These calculated values have been blurred a little, so none is exact

SiC, interstitial Ga atom [+1], 4H
functional: approximate r2SCAN
diffusion barrier (within the (0 0 1) plane): 1.84 eV

HfZrO4 (space group Pc), C_O-Y_Hf pair, an ordered alloy
functional: approximate HSE06
remark: the host may rearrange around C_O–Y_Hf(+5); C_O–Y_Hf(+5) may not be converged; the host may rearrange around C_O(+6); C_O(+6) may not be converged
fixed-charge binding energy for C_O(+6) + Y_Hf(-1) → C_O–Y_Hf(+5): 0.86 eV

α-Al2O3 (space group R-3c), nearest-neighbour configuration of La on the Al sublattice and a vacancy on the Al sublattice
functional: approximate HSE06
remark: La_Al–v_Al(0) can rearrange into a lower defect; the host may rearrange around La_Al–v_Al(0); La_Al–v_Al can rearrange into a lower defect; v_Al can rearrange into a lower defect
binding energy, neutral complex from neutral partners: 3.04 eV

BN (space group F-43m), nearest-neighbour configuration of Si at a site normally held by B and C on the B sublattice
functional: approximate HSE06
binding energy (positive if they attract) (Fermi level at the valence band's top): -0.98 eV

crystalline InGaZnO4, with Ga and Zn ordered in rows, Hf on In's site next to interstitial O
functional: approximate HSE06
transition level above valence band (+1/-1): 2.19 eV

silicon, complex of an extra, interstitial C atom and a F interstitial
functional: approximate HSE06
transition level above valence band (0/-1): 1.02 eV

TiO2, Be atom at an interstitial site, q = +2, anatase
functional: approximate r2SCAN
diffusion barrier (in all three dimensions): 0.97 eV

2H-MoS2 (space group P63/mmc), Re_Mo-H_i pair
functional: approximate HSE06
remark: the donor level of Re_Mo is probably too deep
binding energy with pair and constituents neutral: 0.78 eV

HfO2 (space group Pca21), Mg_Hf-Ta_Hf pair
functional: approximate HSE06
remark: the host may rearrange around Mg_Hf–Ta_Hf(+1); the host may rearrange around Mg_Hf(0)
association energy for Mg_Hf(0) + Ta_Hf(+1) → Mg_Hf–Ta_Hf(+1): 0.8 eV

β-Ga2O3 (space group C2/m), vacant O site as a nearest neighbour of an empty Ga lattice site
functional: approximate HSE06
remark: a lower state of v_Ga–v_O(+2) may be missing; v_Ga–v_O can rearrange into a lower defect; v_Ga(+2) can rearrange into a lower defect; the host may rearrange around v_Ga(+2); v_Ga can rearrange into a lower defect
binding energy (positive if they attract) (Fermi level at the host's own trapped hole's level): 0.41 eV

wurtzite AlN, Be_Al-V_Al complex
functional: approximate HSE06
remark: Be_Al–v_Al can rearrange into a lower defect; v_Al can rearrange into a lower defect
neutral complex dissociation energy: 0.2 eV

LaAlO3 (space group R-3c), vacancy-mediated S diffusion, rhombohedral, on O's site, paired with a vacancy of O, charge +2
functional: approximate r2SCAN
migration barrier (in all three dimensions): 1.27 eV

C (space group Fd-3m), O migration by the interstitial mechanism, diamond-cubic, charge 0
functional: approximate HSE06
hopping barrier for long-range diffusion (in all three dimensions): 2.93 eV

germanium, sulfur replacing a germanium atom beside substitutional sulfur on the germanium sublattice
functional: approximate HSE06
equilibrium binding energy at the conduction band's bottom: 1.84 eV

wurtzite GaN, Ge substituting for Ga in the first coordination shell of the Ge-on-Ga substitution
functional: approximate HSE06
binding energy for all-neutral constituents: -0.89 eV

c-In2O3, C on O's site next to interstitial H
functional: approximate HSE06
remark: the host may rearrange around C_O–H_i(+3)
complex binding energy, C_O(+2) + H_i(+1) → C_O–H_i(+3): 0.28 eV

zircon (ZrSiO4), first-neighbour pair formed by the H interstitial and the H_i defect
functional: approximate HSE06
binding energy (positive if they attract) (H_i(-1) + H_i(+1) → H_i–H_i(0)): 1.35 eV

SrTiO3, interstitial N in the -1 charge state, tetragonal
functional: approximate r2SCAN
diffusion barrier (in all three dimensions): 2 eV

CuAu-I ordered InGaAs2 (space group P-4m2), vacancy on the As sublattice as a nearest neighbour of substitutional Sn on the In site, an ordered alloy
functional: approximate HSE06
binding energy (positive if they attract) (between neutral defects): -0.07 eV

orthorhombic YF3, C(i)^-2, unpaired electrons: 2
functional: approximate HSE06
kinetic barrier to long-range diffusion (along [0 0 1]): 0.85 eV

quartz-type GeO2, Al replacing a Ge atom paired with P on the Ge site
functional: approximate HSE06
association energy for Al_Ge(-1) + P_Ge(+1) → Al_Ge–P_Ge(0): 1.22 eV

ZB GaAs, single Sn atom replacing Ga with the B-on-Ga substitution as its nearest neighbour
functional: approximate HSE06
binding energy (positive if they attract) (between neutral defects): -0.23 eV

monoclinic ZrO2, complex of La substituting for Zr and one C atom in place of a host O atom at nearest-neighbour separation
functional: approximate HSE06
remark: the host may rearrange around C_O–La_Zr(+5); C_O–La_Zr(+5) may not be converged; C_O(+6) may not be converged
binding energy (positive if they attract) (C_O(+6) + La_Zr(-1) → C_O–La_Zr(+5)): 1.57 eV

Y2O3 (space group Ia-3), Pd migration by the interstitial mechanism, bixbyite, charge +2, unpaired electrons: 2
functional: approximate r2SCAN
remark: If the spin changes on the way, to 0 unpaired electrons, the barrier in r2SCAN could be as low as 1.27 eV; If the spin changes on the way, to 0 unpaired electrons, the barrier in HSE06 could be as low as 1.28 eV
migration energy (in all three dimensions): 1.75 eV